Wherever a method is named below, the value is a machine-learned estimate of what it would give, not a calculation or measurement. Some random noise has been added.

For a Cu_Ga-H_i pair in gallium phosphide (GaP), the binding energy of the complex (positive means attraction) for neutral defects expected from ML-predicted HSE06 is 2.5 eV.
The complex binding energy for neutral defects (isolated defects minus complex) for Cr on Al's site next to interstitial W in theta-Al2O3 (C2/m), according to ML-predicted HSE06, is 3.06 eV.
Our ML-predicted HSE06 estimate of the binding energy (positive if they attract) (between neutral defects) for Br incorporated on the S sublattice neighboring W incorporated on the Zn sublattice in zinc-blende ZnS (F-43m) is about 0.09 eV.
Turning to the Nb-Li pair (Nb$_{\mathrm{i}}$–Li$_{\mathrm{i}}$) in MgO (Fm$\bar{3}$m, #225), the ML-predicted HSE06 binding energy (positive if they attract) (between neutral defects) amounts to 1.0 eV.
Based on ML-predicted HSE06, the pairing energy for neutral pair from neutral constituents (energy cost of separating the pair) for a lithium interstitial defect adjacent to a substitutional fluorine impurity at the oxygen site in monoclinic Ga2O3 is estimated at 0.0 eV.
Result for the nearest-neighbour pair of one Mg atom in place of a host W atom and the Si_S substitutional defect in monolayer tungsten disulfide, ML-predicted HSE06 level, pair binding strength (energy by which the neutral pair lies below its separate neutral constituents): 1.13 eV.
Our ML-predicted HSE06 estimate of the E_bind (energy cost of separating the pair) for neutral defects for tantalum substituting for titanium neighboring the gold interstitial in rutile (TiO2) is about 2.25 eV.
The ML-predicted HSE06 data give the association energy (energy released on pairing) for neutral pair from neutral constituents for Co on Zr's site next to Mg on Zr's site in HfZrO4 (Pc, an ordered alloy) as about 0.1 eV.
Result for the Sb_{B}–Moᵢ center in zincblende BAs, ML-predicted HSE06 level, binding energy Eb (positive = bound) for neutral pair from neutral constituents: -0.50 eV.
For Se on O's site next to interstitial Mn in HfO2 (Pca21), the binding energy (positive = bound) for neutral defects at the ML-predicted HSE06 level of theory is 0.6 eV.
We consider the (Se$_\text{O}$ + N$_\text{O}$) complex in hafnia (HfO$_{2}$) (Pca2$_{1}$), for which the ML-predicted HSE06 E$_{b}$ (positive if bound) for neutral pair from neutral constituents is 0.22 eV.
Next is the Ag-B pair (Ag_i–B_i) in monoclinic ordered Hf0.5Zr0.5O2 (Pc, #7, ordered alloy), where ML-predicted HSE06 puts the binding energy (positive if they attract) (between neutral defects) at about 0.41 eV.
With the ML-predicted HSE06 functional, the binding energy (positive if they attract) (between neutral defects) for the F-Au pair (F(O)–Auᵢ) in hexagonal La₂O₃ (P3̄m1, No. 164) works out to 3.1 eV.
At the ML-predicted HSE06 level, the binding energy (positive if they attract) (between neutral defects) for Ag on Si's site next to Sr on Si's site in beta-Si3N4 (P63/m) is 1.4 eV.
